A fitted model's guesses for known or invented materials (not first-principles results)

According to ML-DFT-HSE06, TiMg₇O₉ (P312, trigonal) has an estimated band-gap energy of 5.10 eV.
At the ML-DFT-HSE06 level, V₃ZnO₄F₄ (Pm, monoclinic) shows an estimated band-gap energy of 2.02 eV.